Machine-learning estimates, not calculations

* polar orthorhombic HfO2, nearest-neighbor pair of a vacant Hf site and a P atom occupying an O site: surrogate HSE06 (remark: shallow levels aren't counted) +5/+3 level, VBM-referenced 1.55 eV